IrNiRbO6 (P312) was studied in ML-r²SCAN, where its effective mass of conduction electrons within the a–b plane equals 2.9 mₑ.
Within ML-r²SCAN, In3CuAl3Si2 (P-62m) is found to have a L* (CIELAB colour) of 90.7.
MgFe4Mo (F-43m) was studied in ML-r²SCAN, where its optical dielectric constant (imaginary part, 633 nm) equals 27.9.
ZnCoMg30O32 (P4/mmm) was studied in ML-r²SCAN+U shifted to the HSE06 gap, where its predicted absorption onset relative to the band gap equals 1.608 eV.
Within ML-r²SCAN, AuPdBi3MgO9 (I-4m2) is found to have a ∂Eg/∂p of 7 meV/GPa.
Within ML-r²SCAN, ZnPd3Zr2 (P-3m1) is found to have a Pugh's ratio B/G of 7.28.
Ca3ScAs8 (Fmm2) was studied in ML-r²SCAN, where its bulk modulus equals 53 GPa.
sodium hexatitanate (Na2Ti6O13) (C2/m) was studied in ML-r²SCAN+SOC, where its conduction-band spin splitting Δc equals 0.0 meV.
AlRb3S3 (P21/m) was studied in ML-r²SCAN, where its Fröhlich α (electrons) equals 2.87.
Within ML-r²SCAN, Ga4Ag4Ca3 (Immm) is found to have a reflectivity at 633 nm of 71.5 %.
Within ML-r²SCAN, MgY2S4O16 (Fdd2) is found to have a ΔE(VB1–VB2) of 0.001 eV.
LiSi8As3 (Pnma) was studied in ML-r²SCAN, where its vibrational free energy F_vib at T = 50 K equals 50.2 meV per atom.